Properties predicted by machine learning for known or invented materials (not calculations).

Task: estimate the ML-r2SCAN result for Rb2KOsO4 (I4/mmm).
Answer: mh* 20.2 m_0

Q: What does ML-r2SCAN give for In₄MgS₈Zn (R3m, rhombohedral)?
A: The mh* is 1.53 m_0.

Q: What does ML-r²SCAN+rVV10 give for Bi₃S₆Sb (Pmc2₁, orthorhombic)?
A: The mh* is 1.58 m_0.

Q: What does ML-r2SCAN give for Ag₃S₅Se₂Y (R3m, rhombohedral)?
A: The mh* is 0.98 m_0.

Q: What does ML-r²SCAN+rVV10 give for Si19H16O (Cc)?
A: The mh* is 2.23 m_0.

Q: What does ML-HSE06 with spin-orbit coupling where it matters, averaged at 300 K, over all directions give for AlAsSeZn (Pmn2₁, orthorhombic)?
A: The HSE06 mean hole effective mass mh* is 0.49 m_0.

Q: What does ML-r2SCAN give for Rb2PbMgCl8 (P2/m)?
A: The mh* is 5.7 m_0.

Q: What does ML-r²SCAN+rVV10 give for C₁₁H₁₆Cl₂N₂OPb (C2, monoclinic)?
A: The mh* is 3.23 m_0.

Q: What does ML-r²SCAN+U give for Cu₃O₂₀Ru₃V₅ (Pbam, orthorhombic)?
A: The mh* is 6.3 m_0.

Q: What does ML-r²SCAN+rVV10 give for Cl₁₂CsGeKLu₂Pb (Cm, monoclinic)?
A: The mh* is 3.9 m_0.

Task: estimate the ML-r²SCAN+rVV10 result for B₁₆H₂₀N₁₀O₄S₂Zn (P1̄, triclinic).
Answer: mh* 9.7 m_0

Task: estimate the ML-r²SCAN+U result for AgF₆GaZn (P1̄, triclinic).
Answer: mh* 8.4 m_0